Estimated by a model fitted to DFT

When the 1NN complex of the Ga monovacancy with Mo occupying one Ga site in wurtzite GaN (P63mc) is calculated with surrogate HSE06, the reaction energy gain for Mo_Ga(+1) + v_Ga(-1) → Mo_Ga–v_Ga(0) is 2.66 eV.

When the first-neighbour pair formed by a single Fe atom replacing Ge and an empty O lattice site in quartz-type GeO2 is calculated with estimated HSE06 (remark: shallow levels aren't counted), the location of ε(+1/-1) above the valence band edge is 3.46 eV.

When a Cl_C substitution next to a sulfur atom occupying a carbon site in 3C-SiC (F-43m) is calculated with ML-HSE06 (remark: shallow levels aren't counted), the transition level above valence band (+4/+3) is 0.72 eV.

We ran estimated HSE06 on the Ti-on-Hf substitution paired with substitutional Fe on the Hf site at nearest-neighbour distance in monoclinic HfO2 (remark: shallow levels aren't counted) and found that its E(+2/+1) − E_VBM is 0.22 eV.

When P on Si's site next to interstitial Fe in silicon is calculated with ML-HSE06, the binding energy with pair and constituents neutral is 0.01 eV.

We ran surrogate HSE06 on the Be_Al-V_O pair in theta-Al2O3 (remark: shallow levels aren't counted) and found that its ε(+1/-1) referenced to the valence band edge is 4.32 eV.

When a Cl atom occupying a N site next to a Ga atom occupying an Al site in wurtzite AlN (P63mc) is calculated with ML-estimated HSE06, the binding energy (positive if they attract) (Cl_N(0) + Ga_Al(0) → Cl_N–Ga_Al(0)) is 0.67 eV.

When the 1NN complex of Sr occupying one Zr site with O at an interstitial site in monoclinic ZrO2 is calculated with ML-predicted HSE06, the binding energy associated with Sr_Zr(0) + O_i(0) → Sr_Zr–O_i(0) is 1.5 eV.